| formula | space group | case | theory | ionization potential [eV] |
|---|---|---|---|---|
| BeTiN2 | Cm | (112) surface | ML-r²SCAN+rVV10 | 5.40 |
| orthorhombic Na2GeS3(100) surface | Cmc21 | - | ML-DFT (r2SCAN) | 5.31 |
| trigonal CaGa7AgSe4S8(10-11) surface | P31c | - | ML-r²SCAN+D4 | 5.73 |
| hexagonal sodium copper sulfide NaCuS(11-24) surface | P63/mmc | - | ML-r²SCAN+rVV10 | 3.57 |
| monoclinic SiH4(10-1) surface | C2/c | - | ML-r²SCAN+rVV10 | 7.92 |
| BaFe2S4 | I422 | (100) surface | ML-DFT (r2SCAN) | 5.77 |
| cubic magnesium rhodium selenide MgRh2Se4(331) surface | Fd-3m | - | ML-DFT (r2SCAN) | 5.05 |
| monoclinic Li4Hf3NiN2O7(110) surface | C2/c | - | ML-DFT (r2SCAN) | 4.45 |
| GdAgSe2 | R-3m | (10-17) surface | ML-DFT (r2SCAN) | 5.38 |
| tetragonal ZnAs2Cl2(101) surface | P-4m2 | - | ML-DFT (r2SCAN) | 5.97 |
| K2CS3 | C2/c | (010) surface | ML-r²SCAN+rVV10 | 4.23 |
| In2SbAs | Pmn21 | (110) surface | ML-r²SCAN+rVV10 | 4.89 |
| monoclinic ZrSb2O7(001) surface | C2/c | - | ML-DFT (r2SCAN) | 7.38 |
| triclinic CuCd2(PO4)2(010) surface | P-1 | - | ML-DFT (r2SCAN) | 6.75 |
| cubic sodium sulfide Na2S(111) surface | Fm-3m | - | ML-r²SCAN+rVV10 | 4.15 |
| tetragonal FeCoAs2O8(100) surface | I41md | - | ML-DFT (r2SCAN) | 7.49 |
| trigonal RbTa(PO4)2(10-11) surface | P-3 | - | ML-r²SCAN+rVV10 | 7.39 |
| rhombohedral Bi2HgSe2S2(0001) surface | R-3m | - | ML-r²SCAN+D4 | 6.08 |
| tetragonal barium magnesium niobium fluoride Ba14MgNb7F58(102) surface | I-42d | - | ML-DFT (r2SCAN) | 3.36 |
| trigonal Cd(OH)Br(0001) surface | P-3m1 | - | ML-DFT (r2SCAN) | 7.13 |
| tetragonal Ag4SiSe4(111) surface | P42/n | - | ML-DFT (r2SCAN) | 5.56 |
| cubic gold platinum oxide Au2Pt2O7(110) surface | Fd-3m | - | ML-DFT (r2SCAN) | 6.20 |
| Zn2MgS3 | Cc | (100) surface | ML-r²SCAN+rVV10 | 6.59 |
| orthorhombic Zn4Ga2Sb3I5(010) surface | Pmm2 | - | ML-DFT (r2SCAN) | 5.37 |
| cubic potassium oxide K2O(211) surface | Fm-3m | - | ML-DFT (r2SCAN) | 1.84 |
| tetragonal gadolinium nickel oxide Gd2Ni2O5(102) surface | P4/mmm | - | ML-r²SCAN+U | 4.95 |
| orthorhombic SrBiO2F(010) surface | Cmcm | - | ML-r²SCAN+rVV10 | 5.48 |
| orthorhombic silver bismuth copper selenide AgBi2CuSe4(110) surface | Pmn21 | - | ML-r²SCAN+rVV10 | 4.93 |
| monoclinic K3Sc3Po2Se4(010) surface | C2/m | - | ML-DFT (r2SCAN) | 4.03 |
| Sr3CaTa2O9 | P-3m1 | (01-12) surface | ML-r²SCAN+U | 5.71 |
| BaBi4O9 | P2/c | (111) surface | ML-r²SCAN+rVV10 | 6.26 |
| hexagonal yttrium scandium oxide YScO3(11-20) surface | P63cm | - | ML-DFT (r2SCAN) | 5.84 |